Estimates for ideal, clean interfaces

With surrogate r²SCAN+rVV10, we obtain for tetragonal NbAs(101) on top of rhombohedral Ba3Nb2O8(0001) (remark: this method failed a lab check: work of separation) a work of separation of 0.35 J/m².

With surrogate r²SCAN+rVV10, we obtain for anti-ThCr2Si2-type La2BiO2(101) on top of cubic Ge(110) (remark: this method failed a lab check: work of separation) a work of separation of 1.29 J/m².

Calculations on R-3m Bi(01-12) on I41/amd YPO4(110) with surrogate r²SCAN+rVV10 (remark: this method failed a lab check: work of separation) yield a work of separation of 0.29 J/m².

With surrogate r²SCAN+rVV10, we obtain for cubic TiPtSn(100) on top of rhombohedral KPrS2(10-14) a work of separation of 1.08 J/m².

Calculations on P-3m1 CaCd2Sb2(01-11) on C2/m Ca3V2O8(100) with surrogate r²SCAN+rVV10 yield a work of separation of 0.58 J/m².

With surrogate r²SCAN+rVV10, we obtain for R-3 NiTiO3(10-11) on P212121 ZnO2H2(001) a work of separation of 1.32 J/m².

Calculations on orthorhombic CoGe2(201) on top of hexagonal YGa2(10-11) with surrogate r²SCAN+rVV10 yield a work of separation of 2.15 J/m².

Calculations on I4/m Nb4N5(001) on P42/mnm RuO2(110) with surrogate r²SCAN+rVV10 yield a work of separation of 2.72 J/m².